ZnLa8Ge2 (C2/m, monoclinic) was studied in ML-DFT-r2SCAN, where its imaginary dielectric function ε2 (interband only) at 3 eV equals 11.5.

Within ML-DFT-r2SCAN, Ga4PdMg (Cmcm, orthorhombic) is found to have a lowest bare plasma energy over all polarisations of 4.79 eV.